ML-r²SCAN gives SiHfAl2 (Fm-3m) a real part ε1 of the complex permittivity for 633 nm light of -1.1.

ML-r2SCAN+rVV10 gives CdIrCl6 (Cmmm) a crystal binding energy relative to isolated atoms of 2.96 eV atom⁻¹.